Estimated by a model fitted to DFT

With ML-predicted r²SCAN+rVV10, we obtain for Co2MnSi(110) deposited on zirconium(10-11) a work of separation of 4.14 J m-2.
With ML-predicted r²SCAN+rVV10, we obtain for ThIr5(10-10) deposited on lithium cyanamide (101) (remark: this method failed a lab check: work of separation) a work of separation of 0.91 J m-2.
Calculations on ditellurium pentoxide (100) deposited on RbHoS2(11-20) with ML-predicted r²SCAN+rVV10 yield a work of separation of 1.16 J m-2.
With ML-predicted r²SCAN+rVV10, we obtain for PtTe(0001) deposited on silicon(111) (remark: this method failed a lab check: work of separation) a work of separation of 1.48 J m-2.
With ML-predicted r²SCAN+rVV10, we obtain for silver(111) deposited on YPd3(110) a work of separation of 2.54 J m-2.
With ML-predicted r²SCAN+rVV10, we obtain for rhodium(111) deposited on Ti8C5(01-15) a work of separation of 4.58 J m-2.
Calculations on diplatinum silicide (100) deposited on platinum diselenide (0001) with ML-predicted r²SCAN+rVV10 yield a work of separation of 1 J m-2.
Calculations on gold(110) deposited on LaPb3(100) with ML-predicted r²SCAN+rVV10 yield a work of separation of 2.24 J m-2.